Estimated by a model fitted to DFT

ML-HSE06 gives an interstitial O atom paired with substitutional O on the N site at nearest-neighbour distance in wurtzite GaN (remark: shallow levels aren't counted) a position of the +1/-1 level above the VBM of 1.71 eV.
estimated HSE06 predicts that a nearest-neighbor pair of F in place of one O atom and a Cu_La substitution in hexagonal La2O3 (remark: shallow levels aren't counted) has a +1/0 charge-state transition energy above the VBM of 1.38 eV.
ML-HSE06 predicts that Fe replacing a Hf atom paired with Lu substituting for Hf in ferroelectric orthorhombic HfO2 (remark: shallow levels aren't counted) has a -1/-2 charge-state transition energy above the VBM of 1.56 eV.
ML-predicted HSE06 gives a nearest-neighbor pair of an extra, interstitial Co atom and Ge on the Si site in 3C-SiC (F-43m) (remark: shallow levels aren't counted) a +2/+1 thermodynamic level (from VBM) of 0.62 eV.
ML-predicted HSE06 gives the La_Ga-Li_i complex in β-Ga2O3 (remark: shallow levels aren't counted) a +2/+1 level, VBM-referenced of 0.34 eV.
ML-estimated HSE06 gives B on the Zr sublattice as a nearest neighbour of the Zn-on-Hf substitution in Hf0.5Zr0.5O2 in hafnia's polar orthorhombic form, with Hf and Zr in alternate (001) planes (remark: shallow levels aren't counted) a ε(-3/-5) − E_V of 5.51 eV.
estimated HSE06 predicts that a vacant Ge site next to substitutional Zn on the Ge site in germanium (remark: shallow levels aren't counted) has a position of the 0/-1 level above the VBM of 0.06 eV.
ML-predicted HSE06 predicts that a single C atom replacing Se directly beside one S atom in place of a host Se atom in sphalerite ZnSe (remark: shallow levels aren't counted) has a ε(-1/-2) above the valence band maximum of 1.08 eV.
ML-predicted HSE06 predicts that an extra F atom between lattice sites as a nearest neighbour of Zr occupying one Al site in α-Al2O3 (R-3c) (remark: shallow levels aren't counted) has a thermodynamic charge transition level (+1/0) from the valence band of 1.22 eV.
ML-HSE06 predicts that P at a site normally held by Si immediately neighbouring one Mg atom in place of a host Si atom in diamond cubic Si (Fd-3m) (remark: shallow levels aren't counted) has a location of ε(0/-1) above the valence band edge of 0.32 eV.
ML-HSE06 predicts that the V_N-K_i pair in β-Si3N4 (remark: shallow levels aren't counted) has a thermodynamic charge transition level (+1/0) from the valence band of 1.93 eV.
ML-predicted HSE06 predicts that Ca on Si's site next to Mg on Si's site in α-quartz SiO2 (remark: shallow levels aren't counted) has a ε(0/-1) referenced to the valence band edge of 2.96 eV.
ML-predicted HSE06 predicts that C on the O site next to Ni substituting for Cu in Cu2O (Pn-3m) (remark: shallow levels aren't counted) has a ε(0/-1) referenced to the valence band edge of 1.05 eV.
estimated HSE06 predicts that one Zr atom in place of a host Al atom adjacent to Sb occupying one Al site in 2H-AlN (remark: shallow levels aren't counted) has an energy of the +3/+1 transition above the valence band top of 2.85 eV.
ML-predicted HSE06 gives a La_Ga substitution beside copper substituting for gallium in zinc-blende GaAs (remark: shallow levels aren't counted) a ε(0/-1) − E_V of 0.25 eV.
ML-estimated HSE06 gives the 1NN complex of Sc on the Si sublattice with one Te atom in place of a host N atom in orthorhombic Si2N2O (remark: shallow levels aren't counted) a +3/+2 level relative to the VBM of 0.31 eV.
ML-estimated HSE06 gives Cd substituting for Sc in the first coordination shell of Zn substituting for Sc in cubic Sc2O3 (Ia-3) (remark: shallow levels aren't counted) a transition level above valence band (+2/+1) of 0.42 eV.
surrogate HSE06 gives Cu at an interstitial site immediately neighbouring one Re atom in place of a host Zn atom in B4 ZnO (remark: shallow levels aren't counted) a +5/+4 level, VBM-referenced of 0.06 eV.
ML-predicted HSE06 predicts that the nearest-neighbour configuration of an interstitial H atom and F substituting for Se in 2H-WSe2 (P63/mmc) (remark: shallow levels aren't counted) has a ε(+2/+1) − E_V of 0.44 eV.
ML-HSE06 gives Fe on B's site next to a vacancy of B in h-BN (remark: shallow levels aren't counted) a 0/-1 level relative to the VBM of 2.2 eV.
ML-HSE06 gives Mo at a site normally held by In with a single Fe interstitial as its nearest neighbour in bixbyite In2O3 (Ia-3) (remark: shallow levels aren't counted) a transition level above valence band (+3/+2) of 1.85 eV.
ML-HSE06 predicts that Fe occupying one Zr site and substitutional Se on the O site on neighbouring sites in monoclinic ZrO2 (remark: shallow levels aren't counted) has a ε(+4/+3) referenced to the valence band edge of 0.74 eV.
ML-estimated HSE06 predicts that a complex of Mn at an interstitial site and interstitial Cl at nearest-neighbour separation in bulk 2H-MoS2 (remark: shallow levels aren't counted) has a +2/+1 level, VBM-referenced of 0.45 eV.
ML-HSE06 predicts that an extra, interstitial C atom beside an O atom occupying a C site in diamond (remark: shallow levels aren't counted) has a 0/-1 level relative to the VBM of 3.72 eV.
surrogate HSE06 predicts that the 1NN complex of a single Ga atom replacing P with Si substituting for In in zinc-blende InP (F-43m) (remark: shallow levels aren't counted) has a E(+1/0) − E_VBM of 0.56 eV.
ML-HSE06 gives a vacant Zn site with Sc occupying one Zn site as its nearest neighbour in crystalline InGaZnO4, with Ga and Zn ordered in rows (remark: shallow levels aren't counted) a +2/+1 ionization level above the VBM of 0.79 eV.